Estimates for ideal, clean interfaces

We ran ML-r2SCAN+rVV10 on I4/m Hf5Te4(110) on R-3m NaInS2(10-14) (remark: this method failed a lab check: work of separation) and found that its work of separation is 1 J/m².